Surrogate-model predictions.

When Al2Pd2In (P4/mbm) is calculated with ML-r2SCAN, the average imaginary part of the interband relative permittivity (800–2500 nm) is 36.7.